# ML estimates for known or invented materials (not simulated directly)

We ran ML-HSE06 + SOC on an InAlSb (50% In)/In0.5625Al0.375Ga0.0625Sb heterostructure, (001) orientation, at the in-plane lattice constant of CdTe (remark: this method failed a lab check) and found that its conduction band discontinuity ΔE_c (positive if higher in In0.5625Al0.375Ga0.0625Sb) is -0.16 eV.
When Si0.6875Ge0.25Sn0.0625/Ge on Si0.5Ge0.5(001) is calculated with ML-HSE06 + SOC (remark: this method failed a lab check), the conduction band discontinuity ΔE_c (positive if higher in Ge) is 0.34 eV.
We ran ML-HSE06 + SOC on a CdMgTe (81.25% Cd)/Hg0.3125Cd0.4375Mg0.25Te heterostructure, (110) orientation, at the in-plane lattice constant of MgSe0.1875Te0.8125 (remark: this method failed a lab check) and found that its conduction band discontinuity ΔE_c (positive if higher in Hg0.3125Cd0.4375Mg0.25Te) is -0.36 eV.
When InAs0.875Sb0.125/In0.125Al0.1875Ga0.6875As0.125Sb0.875 on In0.375Al0.625As(001) is calculated with ML-HSE06 + SOC (remark: this method failed a lab check), the conduction band discontinuity ΔE_c (positive if higher in In0.125Al0.1875Ga0.6875As0.125Sb0.875) is 0.96 eV.
When In0.4375Ga0.5625As0.9375Sb0.0625/In0.1875Al0.8125As on Si0.6875Ge0.3125(001) is calculated with ML-HSE06 + SOC (remark: this method failed a lab check), the conduction band discontinuity ΔE_c (positive if higher in In0.1875Al0.8125As) is 0.36 eV.
When an InGaAs (68.75% In)/GaAsSb (62.5% Sb) heterostructure, (001) orientation, at the in-plane lattice constant of AlAs0.9375Sb0.0625 is calculated with ML-HSE06 + SOC (remark: this method failed a lab check), the conduction band discontinuity ΔE_c (positive if higher in GaAs0.375Sb0.625) is 0.72 eV.
We ran ML-HSE06 + SOC on AlAs0.9375P0.0625/In0.875Al0.0625Ga0.0625P on GaAs(001) (remark: this method failed a lab check) and found that its conduction band discontinuity ΔE_c (positive if higher in In0.875Al0.0625Ga0.0625P) is -0.19 eV.
When a HgMgTe (18.75% Hg)/CdSeTe (75% Te) heterostructure, (110) orientation, at the in-plane lattice constant of CdTe is calculated with ML-HSE06 + SOC (remark: this method failed a lab check), the conduction band discontinuity ΔE_c (positive if higher in CdSe0.25Te0.75) is -0.71 eV.
We ran ML-HSE06 + SOC on a MgSSe (68.75% Se)/AlAs heterostructure, (001) orientation, at the in-plane lattice constant of GaAs (remark: this method failed a lab check) and found that its conduction band discontinuity ΔE_c (positive if higher in AlAs) is -0.09 eV.
When a MgZnO (12.5% Mg)/MgZnO (18.75% Mg) heterostructure, (10−10) orientation, at the in-plane lattice constant of In0.1875Al0.8125N is calculated with ML-HSE06 + SOC (remark: this method failed a lab check), the conduction band discontinuity ΔE_c (positive if higher in Mg0.1875Zn0.8125O) is 0.08 eV.
We ran ML-HSE06 + SOC on a GaAsP (75% P)/In0.5625Al0.1875Ga0.25P heterostructure, (001) orientation, at the in-plane lattice constant of AlAs0.9375P0.0625 (remark: this method failed a lab check) and found that its conduction band discontinuity ΔE_c (positive if higher in In0.5625Al0.1875Ga0.25P) is 0.10 eV.
When GaAs0.9375Sb0.0625/Si on Si0.75Ge0.25(001) is calculated with ML-HSE06 + SOC (remark: this method failed a lab check), the conduction band discontinuity ΔE_c (positive if higher in Si) is -0.47 eV.
When a ZnTe/HgMgSe (25% Hg) heterostructure, (001) orientation, at the in-plane lattice constant of Hg0.25Mg0.75Se is calculated with ML-HSE06 + SOC (remark: this method failed a lab check), the conduction band discontinuity ΔE_c (positive if higher in Hg0.25Mg0.75Se) is -1.11 eV.
When an In0.625Ga0.375As0.875Sb0.125/GaAsSb (50% Sb) heterostructure, (001) orientation, at the in-plane lattice constant of In0.25Al0.75As is calculated with ML-HSE06 + SOC (remark: this method failed a lab check), the conduction band discontinuity ΔE_c (positive if higher in GaAs0.5Sb0.5) is 0.60 eV.
When Hg0.25Mg0.75S0.75Se0.25/In0.3125Al0.1875Ga0.5P on GaAs(001) is calculated with ML-HSE06 + SOC (remark: this method failed a lab check), the conduction band discontinuity ΔE_c (positive if higher in In0.3125Al0.1875Ga0.5P) is 0.54 eV.
We ran ML-HSE06 + SOC on an InAlAs (43.75% In)/AlAsP (12.5% P) heterostructure, (001) orientation, at the in-plane lattice constant of Al0.375Ga0.625As (remark: this method failed a lab check) and found that its conduction band discontinuity ΔE_c (positive if higher in AlAs0.875P0.125) is -0.13 eV.
When a Ge/Si0.625Ge0.25Sn0.125 heterostructure, (110) orientation, at the in-plane lattice constant of GaAs is calculated with ML-HSE06 + SOC (remark: this method failed a lab check), the conduction band discontinuity ΔE_c (positive if higher in Si0.625Ge0.25Sn0.125) is -0.19 eV.
When an InAs/Al0.4375Ga0.5625As0.75P0.25 heterostructure, (001) orientation, at the in-plane lattice constant of In0.0625Al0.9375As is calculated with ML-HSE06 + SOC (remark: this method failed a lab check), the conduction band discontinuity ΔE_c (positive if higher in Al0.4375Ga0.5625As0.75P0.25) is 0.89 eV.
We ran ML-HSE06 + SOC on Zn0.9375Mg0.0625S0.5625Se0.4375/Si0.75Ge0.25 on Si(001) (remark: this method failed a lab check) and found that its conduction band discontinuity ΔE_c (positive if higher in Si0.75Ge0.25) is -0.26 eV.
We ran ML-HSE06 + SOC on an In0.0625Al0.625Ga0.3125As/Al0.1875Ga0.8125As0.75Sb0.25 heterostructure, (001) orientation, at the in-plane lattice constant of GaAs (remark: this method failed a lab check) and found that its conduction band discontinuity ΔE_c (positive if higher in Al0.1875Ga0.8125As0.75Sb0.25) is -0.08 eV.
When a CdTe/In0.125Al0.3125Ga0.5625As heterostructure, (001) orientation, at the in-plane lattice constant of GaAs is calculated with ML-HSE06 + SOC (remark: this method failed a lab check), the conduction band discontinuity ΔE_c (positive if higher in In0.125Al0.3125Ga0.5625As) is 0.32 eV.
We ran ML-HSE06 + SOC on Cd0.625Mg0.375Se0.875Te0.125/GaSb on InP(001) (remark: this method failed a lab check) and found that its conduction band discontinuity ΔE_c (positive if higher in GaSb) is 0.54 eV.
When In0.9375Al0.0625As0.9375Sb0.0625/In0.9375Al0.0625As0.8125Sb0.1875 on In0.125Al0.875Sb(001) is calculated with ML-HSE06 + SOC (remark: this method failed a lab check), the conduction band discontinuity ΔE_c (positive if higher in In0.9375Al0.0625As0.8125Sb0.1875) is 0.05 eV.
We ran ML-HSE06 + SOC on GaSb/In0.375Al0.625As0.75Sb0.25 on In0.75Al0.25As(001) (remark: this method failed a lab check) and found that its conduction band discontinuity ΔE_c (positive if higher in In0.375Al0.625As0.75Sb0.25) is -0.18 eV.
We ran ML-HSE06 + SOC on a Ge/SiGe (21.875% Ge) heterostructure, (110) orientation, at the in-plane lattice constant of Ge (remark: this method failed a lab check) and found that its conduction band discontinuity ΔE_c (positive if higher in Si0.78125Ge0.21875) is -0.33 eV.
We ran ML-HSE06 + SOC on an Al0.875Ga0.125As0.375Sb0.625/In0.8125Al0.1875As0.5625P0.4375 heterostructure, (001) orientation, at the in-plane lattice constant of In0.375Ga0.625As (remark: this method failed a lab check) and found that its conduction band discontinuity ΔE_c (positive if higher in In0.8125Al0.1875As0.5625P0.4375) is -0.56 eV.
When a ZnCdSe (68.75% Zn)/Zn0.5625Cd0.1875Mg0.25S0.3125Se0.6875 heterostructure, (110) orientation, at the in-plane lattice constant of In0.25Ga0.75As is calculated with ML-HSE06 + SOC (remark: this method failed a lab check), the conduction band discontinuity ΔE_c (positive if higher in Zn0.5625Cd0.1875Mg0.25S0.3125Se0.6875) is 0.19 eV.
When an AlAsSb (18.75% Sb)/GaSb heterostructure, (001) orientation, at the in-plane lattice constant of InP is calculated with ML-HSE06 + SOC (remark: this method failed a lab check), the conduction band discontinuity ΔE_c (positive if higher in GaSb) is 0.27 eV.
When a GaAsP (56.25% P)/In0.0625Al0.8125Ga0.125P heterostructure, (001) orientation, at the in-plane lattice constant of AlP is calculated with ML-HSE06 + SOC (remark: this method failed a lab check), the conduction band discontinuity ΔE_c (positive if higher in In0.0625Al0.8125Ga0.125P) is -0.51 eV.
When a Zn0.5Mg0.5S0.0625Se0.9375/AlAsSb (43.75% Sb) heterostructure, (110) orientation, at the in-plane lattice constant of Ge is calculated with ML-HSE06 + SOC (remark: this method failed a lab check), the conduction band discontinuity ΔE_c (positive if higher in AlAs0.5625Sb0.4375) is -0.17 eV.
When a MgSSe (62.5% Se)/Al0.875Ga0.125As0.6875Sb0.3125 heterostructure, (001) orientation, at the in-plane lattice constant of GaAs is calculated with ML-HSE06 + SOC (remark: this method failed a lab check), the conduction band discontinuity ΔE_c (positive if higher in Al0.875Ga0.125As0.6875Sb0.3125) is -0.09 eV.
We ran ML-HSE06 + SOC on In0.5Ga0.5As/In0.1875Ga0.8125As0.625Sb0.375 on InP(001) (remark: this method failed a lab check) and found that its conduction band discontinuity ΔE_c (positive if higher in In0.1875Ga0.8125As0.625Sb0.375) is 0.26 eV.